However they are worded, all statements below give machine-learned estimates of the named method's results, not calculations or measurements. Some random noise has been added.

The surrogate DFT-HSE06 number for the binding energy of the complex (neutral defects, isolated defects minus complex) of an antimony–lanthanum defect pair (Sb_Ge–La_Si) in zincblende Si0.5Ge0.5 (an ordered alloy) is about 2.07 eV.
What does surrogate DFT-HSE06 give for the binding energy (neutral defects, energy cost of separating the pair) of Be on Ge's site next to La on Ge's site in diamond-cubic Ge (Fd-3m)? 1.48 eV.
For an extra Ag atom between lattice sites trapped by a cluster of three Si substituted next to a vacancy in diamond-cubic Ge, surrogate DFT-HSE06 gives the capture energy (drop in energy on adding one neutral interstitial to the neutral cluster) as 3.90 eV.
In the case of a zirconium–selenium defect pair (Zr_{Ge}–Se_{Ge}) in zinc blende Si0.5Ge0.5 (chemically ordered alloy), the E_bind (neutral pair from neutral constituents, positive if bound) from surrogate DFT-HSE06 is about 1.61 eV.
The surrogate DFT-HSE06 prediction for the association energy (energy cost of separating the pair) for neutral pair from neutral constituents of Zr on the Si site paired with Zn on the Si site in zinc-blende Si0.5Ge0.5 (chemically ordered alloy) is 0.38 eV.
Note on interstitial F next to interstitial S in zinc-blende SiGe (F-43m, an ordered alloy): binding energy (neutral defects, energy released on pairing) with surrogate DFT-HSE06 is about 1.2 eV.
For the F-F pair (F<sub>Ge</sub>–F<sub>Ge</sub>) in Ge, the E<sub>bind</sub> for neutral defects (energy released on pairing) expected from surrogate DFT-HSE06 is 1.9 eV.
Going by surrogate DFT-HSE06, the stepwise interstitial binding energy for the defect in diamond-cubic Ge made by adding one Ni atom in an interstitial position to the In2V cluster (remark: all defects neutral) should be about 2.0 eV.
The surrogate DFT-HSE06 data give the binding energy (positive if they attract) (between neutral defects) for the complex formed by a F atom occupying a Si lattice site and a Sn atom occupying a Ge lattice site in zincblende SiGe (an ordered alloy) as 1.1 eV.
Note on the ($\mathrm{O_{i}}$ + $\mathrm{F_{Ge}}$) complex in zinc blende Si$_{0.5}$Ge$_{0.5}$ (F-43m, ordered alloy structure): complex binding energy for neutral defects (energy cost of separating the pair) with surrogate DFT-HSE06 is 2.62 eV.
For the Eb (neutral defects, energy cost of separating the pair) of a Cr–H defect pair (Cr_i–H_i) in diamond cubic Si (No. 227), surrogate DFT-HSE06 yields 1.4 eV.
